## PrFe₄B₄(100) surface (P4₂/n, #86)
ML-r2SCAN results
work function: 2.85 eV

## YbCeNiCu₂(010) surface (Cmcm, #63)
ML-PBEsol results
work function: 2.78 eV

## C₂OsAl₃(11-20) surface (P6₃/mmc, #194)
ML-r2SCAN results
work function: 4.28 eV

## Ba₃Cu₂RuO₉(10-12) surface (P-3m1, #164)
ML-r2SCAN results
work function: 5.19 eV

## Ni₈AlCu₂(51-1) surface (C2/m, #12)
ML-r2SCAN results
work function: 4.93 eV

## La₂FePd₆(211) surface (Fm-3m, #225)
ML-r2SCAN results
work function: 3.48 eV

## Fe₂Ni₁₀Ru₄Pt₅(312) surface (C2/c, #15)
ML-r2SCAN+rVV10 results
work function: 5.09 eV

## Ni₃Mn(001) surface (Pnma, #62)
ML-r2SCAN results
work function: 4.58 eV